Surrogate-model predictions for materials that may not exist (not first-principles results)

## Ge15As24S61 glass
an ML model of a learned potential results
mass density: 2.8 g/cc

## Te0.73Sr0.18Y0.06La0.03O1.62N0.103 glass
an ML model of a learned potential results
mass density: 4.7 g/cc

## 29.4Al2O3·35.3SrO·17.6La2O3·17.6SiO2 glass
an ML model of a learned potential results
mass density: 4.2 g/cc

## Ge0.94Ti0.06O1.333N0.444 glass
an ML model of a learned potential results
mass density: 3.7 g/cc